Estimates from a network trained on simulations for materials that may not exist

1. tetragonal CsKPdH₂ (I4mm, #107): ML-DFT (r2SCAN) electronic contribution to the dielectric constant 4.66
2. orthorhombic BiMg₂MnO₆ (Cmcm, #63): ML-r²SCAN+U and HSE06 electronic contribution to the dielectric constant 3.88
3. monoclinic Mg₂MnOF₆ (Cc, #9): ML-hybrid DFT (HSE06) electronic contribution to the dielectric constant 2.53
4. orthorhombic triberyllium diphosphide (Be₃P₂) (Pmma, #51): ML-hybrid DFT (HSE06) electronic contribution to the dielectric constant 9.1
5. monoclinic CoMn₃(SbO₃)₄ (C2, #5): ML-hybrid DFT (HSE06) electronic contribution to the dielectric constant 4.32
6. cubic zirconium selenite (Zr(SeO₃)₂) (Pa3̄, #205): ML-DFT (r2SCAN) electronic contribution to the dielectric constant 3.36
7. low-temperature tetragonal La₂NiO₄: ML-hybrid DFT (HSE06) electronic contribution to the dielectric constant 4.50
8. trigonal RbTl₄CoCu₁₀O₁₀ (P3m1, #156): ML-HSE06, on the structure from r²SCAN+U electronic contribution to the dielectric constant 5.00
9. monoclinic C₁₄H₁₅BrO₃ (P2₁, #4): ML-r²SCAN and r²SCAN+rVV10 electronic contribution to the dielectric constant 2.79
10. rhombohedral K₃SF (R3, #146): ML-DFT (r2SCAN) electronic contribution to the dielectric constant 2.68
11. monoclinic Cu₂NiSiO₅ (C2/c, #15): ML-r²SCAN+U and HSE06 electronic contribution to the dielectric constant 3.72
12. rhombohedral RbYTeSe (R3m, #160): ML-hybrid DFT (HSE06) electronic contribution to the dielectric constant 5.30
13. orthorhombic cadmium orthosilicate (Cd₂SiO₄) (Pnma, #62): ML-DFT (r2SCAN) electronic contribution to the dielectric constant 3.46
14. GdAlB6O12 (P21/m): ML-DFT (r2SCAN) high-frequency dielectric constant ε∞ (r2SCAN) 3.12
15. orthorhombic AgCuZrS₃ (Cmcm, #63): ML-hybrid DFT (HSE06) electronic contribution to the dielectric constant 9.1
16. hexagonal Cs₃Cr₂I₉ (P6₃/mmc, #194): ML-r²SCAN+U+rVV10 and HSE06 electronic contribution to the dielectric constant 4.24
17. MgZn26S27 (F-43m): ML-hybrid DFT (HSE06) electronic contribution to the dielectric constant 5.14
18. hexagonal Ba₄Al₆O₁₃ (P6₃mc, #186): ML-r²SCANh electronic contribution to the dielectric constant 2.82
19. Mg3Ta2O8 (Cmce): ML-DFT (r2SCAN) electronic contribution to the dielectric constant 3.24
20. monoclinic CaTe₃O₇ (P2₁/c, #14): ML-hybrid DFT (HSE06) electronic contribution to the dielectric constant 3.85
21. monoclinic Ni₂NbWO₆ (C2, #5): ML-r²SCAN+U and HSE06 electronic contribution to the dielectric constant 6.17
22. Pr3AsMnTi3O14 (R-3m): ML-HSE06, on the structure from r²SCAN electronic contribution to the relative permittivity at the HSE06 level 5.08
23. monoclinic nickel(II) perrhenate (NiRe₂O₈) (C2/m, #12): ML-hybrid DFT (HSE06) electronic contribution to the dielectric constant 3.13
24. KTl6GaSe2S9 (P21/m): ML-DFT (r2SCAN) electronic contribution to the dielectric constant 7.74
25. monoclinic Ag₃AsO₃ (C2/c, #15): ML-DFT (r2SCAN) high-frequency dielectric constant ε∞ (r2SCAN) 5.70
26. tetragonal CuAlGeSe₄ (I4̄, #82): ML-DFT (r2SCAN) electronic contribution to the dielectric constant 8.01
27. Be3Zn3P4 (Pmm2): ML-r²SCAN and r²SCAN+rVV10 electronic contribution to the dielectric constant 10.8
28. orthorhombic Rb₂BaCdSb₂ (Pmc2₁, #26): ML-hybrid DFT (HSE06) electronic contribution to the dielectric constant 8.4
29. olivine-type Mg₂GeS₄: ML-DFT (r2SCAN) electronic contribution to the dielectric constant 4.91
30. Sr3ZnO4 (R-3c): ML-hybrid DFT (HSE06) electronic contribution to the dielectric constant 3.50
31. Cs6NaInTe5 (Ibam): ML-DFT (r2SCAN) high-frequency dielectric constant ε∞ (r2SCAN) 4.00
32. trigonal BaAgAlF₆ (P312, #149): ML-DFT (r2SCAN) electronic contribution to the dielectric constant 2.16